Neural-network predictions for materials that may not exist (not first-principles results):

We ran ML-r2SCAN+rVV10 on Ru(0001) on CoSi2(111) (fluorite structure) (remark: this method failed a lab check) and found that its ideal work of separation is 4.46 J m-2.
When a ZnCu3O4(211) slab (Pm-3n) (from the bulk band edges) is calculated with ML-hybrid DFT (HSE06), the IP is 6.43 eV.